{"compound": "triclinic CaMgO7P2", "space_group": "P-1", "method": "ML-r²SCAN", "isotopically pure average lattice thermal conductivity at 300 K (r2SCAN, BTE) [W/(m·K)]": 2.2}
{"compound": "monoclinic Cu(NH3)2CO3", "space_group": "P21/c", "system": "at 300 K", "method": "ML-r2SCAN+U", "isotopically pure κ_ph [W/(m·K)]": 2.3}
{"compound": "rhombohedral Ag6Be3S3Sb4Se9", "space_group": "R3", "system": "temperature: 300", "method": "ML-r²SCAN", "isotopically pure average lattice thermal conductivity at 300 K (r2SCAN, BTE) [W/(m·K)]": 0.4}
{"compound": "LaSi2P6", "space_group": "Cmc21", "system": "temperature: 300", "method": "ML-r²SCAN", "isotopically pure average lattice thermal conductivity at 300 K (r2SCAN, BTE) [W/(m·K)]": 5}
{"compound": "monoclinic O3SeSr", "space_group": "P21/c", "system": "at 300 K", "method": "ML-r2SCAN+U", "isotopically pure κ_ph [W/(m·K)]": 2.4}
{"compound": "trigonal Mg2O2SSr2Te", "space_group": "P3m1", "system": "at 300 K", "method": "ML-r²SCAN", "isotopically pure κ_ph [W/(m·K)]": 5}
{"compound": "triclinic Ba2Mg3RbTe7Tl", "space_group": "P-1", "system": "temperature: 300", "method": "ML-r2SCAN+rVV10", "isotopically pure average lattice thermal conductivity at 300 K (r2SCAN, BTE) [W/(m·K)]": 0.3}
{"compound": "orthorhombic Co2F2O3Te", "space_group": "Fmm2", "system": "at 300 K", "method": "ML-r2SCAN+U", "isotopically pure κ_ph [W/(m·K)]": 4}
{"compound": "tetragonal CuLiSe4SnSr", "space_group": "I-4", "system": "at 300 K", "method": "ML-r²SCAN", "isotopically pure κ_ph [W/(m·K)]": 1.0}
{"compound": "orthorhombic Ca4GeO8Si", "space_group": "Imma", "method": "ML-r²SCAN", "isotopically pure average lattice thermal conductivity at 300 K (r2SCAN, BTE) [W/(m·K)]": 5}
{"compound": "orthorhombic Ba2Bi2Ca", "space_group": "Pnma", "system": "temperature: 300", "method": "ML-r2SCAN+rVV10", "isotopically pure average lattice thermal conductivity at 300 K (r2SCAN, BTE) [W/(m·K)]": 0.5}
{"compound": "orthorhombic Nd2S5Th", "space_group": "Pnma", "system": "at 300 K", "method": "ML-r2SCAN+rVV10", "isotopically pure κ_ph [W/(m·K)]": 2.8}